Estimated by a model fitted to DFT

Calculations on MgPd(110) [Pm-3m] on top of CaMg2Sb2(10-11) [P-3m1] with surrogate r2SCAN+rVV10 (remark: this method failed a lab check: work of separation) yield a work of separation of 1.2 J/m².